Estimates, from a fitted model

# ML-estimated refractive index; ML-estimated bulk modulus [GPa]; ML-estimated melting point [K]; ML-estimated thermal conductivity [W/(m K)]; ML-estimated forbidden gap [eV]
BAs0.7Sb0.3 | 3.19 130 1721 250 1.62
Cu2S0.97As0.03O5 | 1.83 59 1078 2.6 2.57
RbIBr2 (No. 166) | 1.83 10 533 0.49 2.30
Ba0.892Eu0.1H0.9797O2.89F0.0303 | 1.76 47 924 1.6 2.57
CsAlS2O8 | 1.55 31 1033 2.2 7.97
MgHg3F8 | 1.62 80 888 1.3 4.51
Zn2Er2GeO7 | 1.92 150 1796 3.1 4.55
Ba1.86Sr0.14SnO4 | 1.99 120 1955 2.2 3.98
CdBa3Rb6C3O13 | 1.67 42 1242 0.8 4.18
MgClF | 1.56 50 1158 5.9 8.65
CuH4Pb2I2O4 | 2.10 26 748 1.1 2.08
Zn4Sb2O9 | 1.97 160 1716 5.1 3.47
Zn3Li2Cs9I2Br15 | 1.71 13 779 0.35 5.25
H8PbN2Cl6 | 1.78 16 480 0.75 3.85
Cu2Zn6Ti3Ba4O18 | 2.09 110 1666 1.7 2.48
KZn2F5 | 1.45 55 1074 2.5 7.16
Sr2C | 3.03 32 1371 3.3 1.26
CdBaTe2 | 2.84 31 1284 0.74 1.80
PbCaO3 (No. 15) | 2.41 130 1698 2.6 2.28
Na6Mg2MoC4O16 | 1.61 53 970 2.0 3.81
BaRu0.94Co0.06TeO6 | 2.18 80 1483 3.1 1.16
Ga2MgF8 | 1.42 52 1121 5.2 8.77
CuK12Br4N2O2 | 1.73 21 819 1.0 1.91
Ho3Ga5Se12 | 2.70 49 1288 1.1 1.96
Ag0.9Cs0.1GaSe2 | 2.65 48 1119 0.63 1.82
CaZn(CO3)2 | 1.71 100 1248 3.1 5.97
LiHgBr3(H2O)2 | 1.78 17 470 0.68 3.55
FeCsGeO4 | 1.75 45 1352 2.6 3.19
LaTeH | 3.02 61 1740 2.9 1.96
SrSO3 | 1.70 57 1249 1.8 5.81
NiTe0.1Mo0.9O4 | 2.19 130 1516 3.5 1.94
KAs0.8P0.2H2O4 | 1.53 29 749 1.3 5.49